Estimates, from a fitted model

Columns: ML-estimated lattice constant a [Å]; ML-estimated Debye θ [K]; ML-estimated heat of formation [eV per atom]; ML-estimated bulk modulus [GPa]; ML-estimated volume per atom V₀ [Å³]
Br2 H12 Ni1 O12 [Pa-3] 8.58 354 -0.62 25 9.90
Co3 P2 S2 [R-3m] 6.288 466 -0.55 130 13.13
Au3 B1 Pr1 [P4mm] 4.556 205 -0.51 120 17.73
Si1 W2 [P63/mmc] 6.85 394 -0.14 290 14.30
N4 Si1 Zr3 [Fm-3m] 5.171 575 -1.6 220 11.63
Ni2 P1 Se2 [P63/mmc] 3.720 243 -0.39 53 16.71
Ca3Mg2Co13 [R-3m] 5.309 349 -0.05 100 14.68
C1 Cr2 Gd1 Si2 [P4/mmm] 3.921 482 -0.47 140 13.99
C2 K2 Ni1 [P-3m1] 4.907 266 0.02 33 22.4
O9 Sr3 Yb4 [R3] 6.54 375 -3.5 120 14.99
Ba5 Cl2 Nb2 O9 [P63/mmc] 5.904 256 -3.1 54 20.3
Ga0.4Cu0.6Mn3N0.91 [Pm-3m] 4.058 470 -0.24 130 11.93
B1 C4 Cs1 Sb4 [I41/a] 10.04 187 0.37 25 25.6
Cl2 Na4 O1 [I4/mmm] 4.391 350 -1.8 30 19.60
LiSn3.96Ce0.04Ir [I4/mcm] 7.17 261 -0.37 90 20.4
Ge3 Y4 [Pm-3m] 7.20 316 -1.0 77 24.4